Predictions of a model fitted to DFT for real and hypothetical materials

[ML-r2SCAN] vanadyl arsenate [P1, no. 1]: electronic permittivity by r2SCAN = 4.08